Estimates, from a fitted model

Bi$_{2}$Cl$_{2}$O$_{4}$ (P2$_{1}$/c) (ML-estimated heat of formation: -0.84 eV per atom)
As discussed, the ML-estimated thermal conductivity k of Ba$_{4}$GdFe$_{3}$O$_{10}$ (Cm) is 6.1 W m⁻¹ K⁻¹.
Just to confirm, the room-temperature ML-estimated band gap E_g of Cd$_{0.71}$Hg$_{0.29}$Se is 0.98 eV.
Furthermore, Mg4Cu2Se5Br8 exhibits an ML-estimated high-frequency permittivity of 4.39.
For comparison, Ag2GeSe0.35S2.65 [Imm2] has an ML-estimated bandgap of 1.67 eV.
Using Rb$_{2}$Pd$_{3}$S$_{4}$? Its ML-estimated Debye temperature θ_D is 189 K.
BaCaS2 (R-3m) -> ML-estimated static dielectric constant ε_s: 11.9
The tabulated ML-estimated elastic constant C33 of Er$_{2}$NiAl$_{4}$Si$_{2}$ is 190 GPa.
Here we consider GeSe$_{4}$, which has an ML-estimated heat of formation of -0.18 eV/atom.
Recall: the ML-estimated band gap of CoSiP$_{3}$O$_{11}$ is 4.10 eV.
Update: Sc$_{3}$SbS$_{3}$ ML-estimated elastic constant C44 is 30.3 GPa.
Actually the ML-estimated band gap of Cu$_{2}$CdGeS$_{3.24}$Se$_{0.76}$ is 1.08 electron volts.